In place of calculations or measurements, all entries below give a machine-learned model's estimate of what the named method would yield. Some random noise has been added.

What does ML-predicted r2SCAN give for the separation energy per unit area (after relaxation, impurity kept on the side that minimizes the energy) of the V(110)/fluorite-type PbF2(111) interface after the addition of 0.73 ML of S (remark: not checked against measurements)? 0.1 J/m².
If you need the relaxed separation work (lower of the values for leaving the impurity on the film or on the substrate) for a film of Bi(0001) on Fe2P-type Pd2Si(10-11) with 7.0 atoms of Zr per square nanometre at the interface (remark: not checked against measurements), ML-predicted r2SCAN gives about 2.0 J/m².
For Mo(110)/Sr-ended SrHfO3(010) (orthorhombic perovskite structure) with F impurities at 1.5e14 cm⁻² between film and substrate (remark: this method failed a lab check: a work of adhesion's change between two substrates), we find the ML-predicted r2SCAN+rVV10 relaxed work of adhesion to be 1.2 J/m2.
Checked the ML-predicted r2SCAN+rVV10 relaxed adhesion energy (work per area to split the interface, minimized over which surface keeps the impurity) for a film of Tl(0001) on ζ-Fe2N-type W2C(101) with Ti at a coverage of 1.15 ML at the interface (remark: this method has passed no lab check, and failed one on pairs that react) and got about 2.2 J/m2.
Q: What is the ML-predicted r2SCAN+rVV10 relaxed adhesion energy (work per area to split the interface, minimized over which surface keeps the impurity) for the Ag(001)/V-ended SrVO3(001) (cubic perovskite structure) interface after the addition of 0.67 ML of O (remark: this method has passed no lab check, and failed one on pairs that react)? A: about 1.71 J/m2.
Within ML-predicted r2SCAN, the relaxed separation work (lower of the values for leaving the impurity on the film or on the substrate) for the Pt(111)-on-ZrO2(001) (tetragonal zirconia structure) interface carrying C impurities at 3.9e14 cm⁻² (remark: not checked against measurements) comes to 0.6 J/m².
Going by ML-predicted r2SCAN, the separation energy per unit area (after relaxation, impurity kept on the side that minimizes the energy) for the Ir(111)-on-Sr-ended orthorhombic perovskite-type SrHfO3(010) interface carrying an amount of Mg equivalent to 0.67 ML (remark: not checked against measurements) should be 0.6 J/m2.
Turning to HfSi2(111) (C49 structure) covered first with O impurities at 1.3e15 cm⁻² and then with Nb(110) (remark: not checked against measurements), the ML-predicted r2SCAN interfacial work of separation (both surfaces relaxed, impurity retained by the one that binds it more strongly) amounts to about 0.8 J/m².
The ML-predicted r2SCAN work of separation (relaxed, with the impurity staying on whichever surface gives the lower energy) for an overlayer of Pt(111) on SiO2(001) (α-cristobalite structure) with 10.4 S atoms per square nanometre at the buried interface (remark: not checked against measurements) is about 0.4 J/m2.
With the ML-predicted r2SCAN functional, the impurity-modified work of separation for Bi(0001) on Al-ended Nb2AlC(0001) (211 MAX structure) with 7.2 atoms/nm² of Mn trapped beneath the film (remark: not checked against measurements) works out to about 1.45 J/m².
Our ML-predicted r2SCAN+rVV10 estimate of the relaxed adhesion energy (work per area to split the interface, minimized over which surface keeps the impurity) for Pb(111) deposited over 10.7 atoms of F per square nanometre on V-ended 211 MAX-type V2AlC(0001) (remark: this method has passed no lab check, and failed one on pairs that react) is 0.6 J/m2.
